Estimates, from a fitted model

# ML-estimated transverse acoustic velocity [km·s⁻¹]; ML-estimated formation enthalpy [eV per atom]
TiRuO (F4̄3m), 3.64 -1.7